{"formula": "L12 ScRh3(100)/orthorhombic YBO3(100) interface", "xc": "ML-r²SCAN+rVV10 with HSE06 band edges", "remark": "this method failed a lab check", "electron barrier height [eV]": 2.9}
{"formula": "P4/nmm LaSF(001) on P63/mmc MnTe(10-10)", "xc": "ML-r²SCAN+rVV10 with HSE06 band edges", "Ev(LaSF) - Ev(MnTe) [eV]": -1.8}
{"formula": "MgZnSe2", "sg": "I-42d", "xc": "ML-r²SCAN", "ε∞ (r2SCAN)": 5.2}
{"formula": "Hf3Sc4Nb5CoO26", "sg": "P-1", "xc": "ML-r²SCAN", "bulk modulus K [GPa]": 197}